Surrogate-model predictions

Al5Y3O12 in Ia-3d, diffusion of interstitial Re, garnet, q = +3 by ML-estimated HSE06 => migration barrier 1.47 eV
SiC in F-43m, diffusion of interstitial W, 3C, q = +2 by ML-predicted HSE06 => migration barrier 2.27 eV
ZnSe in F-43m, Nb migration by the vacancy mechanism, zinc-blende, on Zn's site, paired with a vacancy of Zn, charge +1 by estimated r2SCAN => migration barrier 1.74 eV
Al2O3 in C2/m, diffusion of interstitial Cd, θ-phase, q = +2 by surrogate r2SCAN => migration barrier 0.78 eV
MoS2 in P63/mmc, Al migration by the interstitial mechanism, bulk 2H, charge -1 by ML-estimated HSE06 => migration barrier 1.29 eV
ZrO2 in P42/nmc, diffusion of interstitial vanadium, tetragonal, q = 0 by estimated HSE06 => migration barrier 1.99 eV
Sc2O3 in Ia-3, diffusion of interstitial Mn, bixbyite, q = +3 by ML-HSE06 => migration barrier 1.31 eV
C in Fd-3m, Cu migration by the vacancy mechanism, diamond-cubic, on C's site, paired with a vacancy of C, charge -1 by ML-predicted HSE06 => migration barrier 8.13 eV
MgO in Fm-3m, vacancy-assisted diffusion of substitutional Mn on Mg sites, rock-salt, q = -1 by estimated r2SCAN => migration barrier 2.38 eV
BAs in F-43m, vacancy-assisted diffusion of substitutional Ta on B sites, zinc-blende, q = +1 by ML-HSE06 => migration barrier 4.12 eV
InP in F-43m, diffusion of interstitial He, zinc-blende, q = 0 by ML-estimated r2SCAN => migration barrier 0.8 eV
AlAs in F-43m, vacancy-assisted diffusion of substitutional Cl on As sites, zinc-blende, q = -1 by ML-predicted HSE06 => migration barrier 2.71 eV
ZnTe in F-43m, Y migration by the vacancy mechanism, zinc-blende, on Zn's site, paired with a vacancy of Zn, charge -1 by estimated HSE06 => migration barrier 1.59 eV
TiO2 in I41/amd, vacancy-assisted diffusion of substitutional Ba on Ti sites, anatase, q = -6 by ML-r2SCAN => migration barrier 2.31 eV